an ML model of a dielectric-dependent hybrid + SOC gives a PbTiO3/KNbO3 heterostructure, (001) orientation, at the in-plane lattice constant of KTaO3 (remark: this method failed a lab check) a conduction band lineup (second layer measured from the first layer) of -0.46 eV. an ML model of a dielectric-dependent hybrid + SOC gives a β-Ga1.75In0.25O3/β-AlGaO3 heterostructure, (010) orientation, at the in-plane lattice constant of β-Al1.25Ga0.75O3 (remark: this method failed a lab check) a conduction band lineup (second layer measured from the first layer) of 1.49 eV. an ML model of a dielectric-dependent hybrid + SOC predicts that a β-AlGa0.75In0.25O3/β-AlGa0.5In0.5O3 heterostructure, (010) orientation, at the in-plane lattice constant of β-Al0.25Ga1.75O3 (remark: this method failed a lab check) has a conduction band lineup (second layer measured from the first layer) of -0.62 eV. an ML model of a dielectric-dependent hybrid + SOC gives a β-Al0.5In0.25Ga1.25O3/β-Al1.25In0.25Ga0.5O3 heterostructure, (010) orientation, at the in-plane lattice constant of β-Al0.5Ga1.5O3 (remark: this method failed a lab check) a conduction band lineup (second layer measured from the first layer) of 0.54 eV.